Values estimated by a neural network for possibly hypothetical materials (not calculations).

## ZrS3 (001)/BAs (110) interface
ML-r2SCAN+rVV10 with HSE06 band edges results
valence band offset (ZrS3 relative to BAs): -1.16 eV

## BaSr4Ca3Zn4As4P4 (space group P-42m)
ML-r2SCAN and r2SCAN+rVV10 results
electronic contribution to the dielectric constant: 8.9

## W50Co35Ta15 amorphous alloy
ML-DFT-r2SCAN results
remark: a learned potential made the glass
ΔEf: 0.26 eV atom⁻¹

## Gd6Fe2Sb2Se7S7 (space group Cmcm)
ML-DFT-HSE06 results
estimated Eg: 1.38 eV

## La4Y6Sc10Si10As5 (space group P4mm), (103) slab
ML-RPBE results
N adsorption energy (RPBE): -2.16 eV

## MgCd2Te3 (space group Cc), P_Mg center
ML-r2SCAN+rVV10 with HSE06 band edges results
remark: further charges may be stable
(0/+1) defect level above the top of the valence band: 1.25 eV

## CaFeP2O7 (space group P-1), (011) slab, from the bulk band edges
ML-DFT-HSE06 results
ionisation energy: 6.36 eV

## Ra5Ga6O14 (space group Cmc2_1)
ML-DFT-r2SCAN results
κL (avg., isotopically pure, 300 K, r2SCAN-BTE): 1.51 W/mK

## BaAl2Sb2 (space group P6_3/mmc), (0001) slab
an ML model of the study of adsorption in HSE06 (starting from r2SCAN's structures) results
CO adsorption energy (HSE06): -0.58 eV

## CuGa2AsSe2 (space group Cmc21)
ML-DFT-r2SCAN results
electron band mass: 0.073 mₑ

## RhC (space group Fm-3m), (100) slab
an ML model of the study of adsorption in HSE06+D4 (starting from r2SCAN's structures) results
O adsorption energy (HSE06+D4): 0.54 eV

## a-Al2O3-SiO2-K2O (molar ratio 55.4:34.7:9.9)
ML-r2SCAN+rVV10 results
remark: a learned potential made the glass
ρ: 2.70 g/cm³

## O6AgGa2 (space group P-62m)
ML-DFT-r2SCAN results
ΔHf: -0.93 eV atom⁻¹

## NaMnHTe (space group P-6m2)
ML-r2SCAN+rVV10 results
electron band mass: 2.8 mₑ

## MgLaO(BO3) (space group Pnma)
ML-DFT-r2SCAN results
modulus of elasticity in shear: 46.1 GPa

## Sr2BeBiSb (space group Cmc2_1), Bi_Sb center, in the growth that favours it most
ML-r2SCAN+rVV10 with HSE06 band edges results
remark: further charges may be stable
ΔHf (EF = E_VBM + Eg/2): 0.07 eV

## HoN (100)/K3AuO (110) stack
ML-r2SCAN+rVV10 results
remark: this method failed a lab check
work of separation: 0.60 J m⁻²

## a-SiO2-Sc2O3 (molar ratio 88.9:11.1)
ML-r2SCAN with HSE06's shift results
remark: a learned potential made the glass; this method failed a lab check
estimated optical band gap Eg from the Tauc plot: 6.32 eV

## Zn3Cd2Ag10Ge5Te5S15 (space group Cm)
ML-r2SCAN+rVV10 results
remark: without LO-TO splitting
highest-frequency Γ mode without LO–TO splitting: 385 cm⁻¹

## AlAs (110)/InGaO3 (0001) interface
ML-r2SCAN+rVV10 with HSE06 band edges results
valence band offset (AlAs relative to InGaO3): 2.93 eV

## CuZn (110) on a KTaO3 (110) substrate
ML-r2SCAN+rVV10 with HSE06 band edges results
φBn: -0.34 eV

## Cu(Tl) alloy at 400 K
ML-DFT-r2SCAN results
free energy of solute segregation to grain boundaries: -0.77 eV

## TaPtRu (space group P4/nmm)
ML-DFT-r2SCAN results
ΔHf: -0.49 eV atom⁻¹

## bilayer AcOBr
ML-r2SCAN+rVV10 results
remark: this method failed a lab check
work of separation: 0.345 J m⁻²